# Output of a DFT surrogate for real and hypothetical materials

gamma0-Li2MgSiO4, interstitial silicon (Si_i) by ML-r2SCAN with HSE06 band edges (remark: further charges may be stable) => (1+/0) CTL above the VBM 4.85 eV
AsHSe2 (space group P6_3/mmc) by ML-r2SCAN+rVV10 => estimated VBM–CBM gap 0.55 eV